Estimates for ideal, clean interfaces

* hexagonal ZrNi<sub>3</sub>(0001) grown on tetragonal MgF<sub>2</sub>(101): ML-estimated r2SCAN+rVV10 (remark: this method failed a lab check: work of separation) work of separation 1.1 J/m²
* P-31c Ti3O(10-10) on P-6m2 MoC(11-20): ML-estimated r2SCAN+rVV10 work of separation 4.83 J/m²
* CuZn(110) on ZrO2(210) (polar orthorhombic hafnia structure): ML-estimated r2SCAN+rVV10 (remark: this method failed a lab check: a work of adhesion's change between two substrates) work of separation 0.99 J/m²
* cubic LaSn<sub>3</sub>(110) grown on orthorhombic CaTiO<sub>3</sub>(001): ML-estimated r2SCAN+rVV10 (remark: this method failed a lab check: work of separation) work of separation 1.08 J/m²
* cubic Ta(110) grown on rhombohedral PtCoO<sub>2</sub>(0001): ML-estimated r2SCAN+rVV10 work of separation 7.24 J/m²
* tetragonal Nb<sub>5</sub>Se<sub>4</sub>(110) grown on orthorhombic ZrSi<sub>2</sub>(021): ML-estimated r2SCAN+rVV10 work of separation 1.22 J/m²
* F-43m GaSb(100) on Fm-3m CaS(100): ML-estimated r2SCAN+rVV10 work of separation 0.43 J/m²
* cubic TiTc(110) grown on hexagonal Pd<sub>2</sub>Si(11-21): ML-estimated r2SCAN+rVV10 work of separation 4.1 J/m²
* cubic ThN(100) grown on tetragonal Ga<sub>2</sub>AsP(001) [zincblende (100)]: ML-estimated r2SCAN+rVV10 (remark: this method failed a lab check: work of separation) work of separation 1.89 J/m²
* hexagonal Hf<sub>3</sub>Al<sub>3</sub>C<sub>5</sub>(0001) grown on hexagonal LaGa<sub>2</sub>(10-12): ML-estimated r2SCAN+rVV10 work of separation 2.26 J/m²
* film of CuPd(110) on CaTiO<sub>3</sub>(100) (orthorhombic perovskite type): ML-estimated r2SCAN+rVV10 (remark: this method failed a lab check: a work of adhesion's change between two substrates) work of separation 1.09 J/m²
* rhombohedral PtCoO<sub>2</sub>(0001) grown on tetragonal BaCu<sub>2</sub>O<sub>2</sub>(101): ML-estimated r2SCAN+rVV10 (remark: this method failed a lab check: work of separation) work of separation 1.83 J/m²
* tetragonal Mo<sub>2</sub>N(001) grown on cubic InTe(100): ML-estimated r2SCAN+rVV10 work of separation 1.99 J/m²
* orthorhombic W<sub>2</sub>C(101) grown on orthorhombic V<sub>6</sub>Si<sub>5</sub>(011): ML-estimated r2SCAN+rVV10 work of separation 4.67 J/m²
* film of CoAl(110) on Li<sub>3</sub>PO<sub>4</sub>(110) (lithiophosphate type): ML-estimated r2SCAN+rVV10 (remark: this method failed a lab check: a work of adhesion's change between two substrates) work of separation 0.52 J/m²
* orthorhombic Y<sub>3</sub>Ge<sub>5</sub>(001) grown on cubic HoAs(100): ML-estimated r2SCAN+rVV10 work of separation 1.24 J/m²
* cubic SrTl(100) grown on monoclinic MoO<sub>2</sub>(010): ML-estimated r2SCAN+rVV10 work of separation 2.24 J/m²
* Fm-3m Au(110) on Cmcm TlI(111): ML-estimated r2SCAN+rVV10 (remark: this method failed a lab check: work of separation) work of separation 0.79 J/m²
* tetragonal TiAl<sub>3</sub>(101) grown on W(110) (Pm-3n): ML-estimated r2SCAN+rVV10 work of separation 5.29 J/m²
* cubic Ag(111) grown on tetragonal Ba<sub>2</sub>ZrO<sub>4</sub>(110): ML-estimated r2SCAN+rVV10 (remark: this method failed a lab check: work of separation) work of separation 0.73 J/m²
* cubic TaC(100) grown on tetragonal Hf<sub>5</sub>Te<sub>4</sub>(100): ML-estimated r2SCAN+rVV10 work of separation 0.66 J/m²
* cubic LaRu<sub>2</sub>(111) grown on trigonal BaMg<sub>2</sub>Sb<sub>2</sub>(0001): ML-estimated r2SCAN+rVV10 (remark: this method failed a lab check: work of separation) work of separation 1.91 J/m²
* P63/mmc Cr2AlC(0001) on P63/mmc Zr(10-10): ML-estimated r2SCAN+rVV10 work of separation 4.47 J/m²
* hexagonal AgCoO<sub>2</sub>(0001) grown on orthorhombic Ta<sub>3</sub>N<sub>5</sub>(110): ML-estimated r2SCAN+rVV10 work of separation 1.6 J/m²